HfIn₆O₄F₁₀ in Amm2; ML-r²SCAN; hole mass 2.42 m_e
Na₃U₃Al₃SiO₁₇ in P1̄; ML-r²SCAN; hole mass 5.6 m_e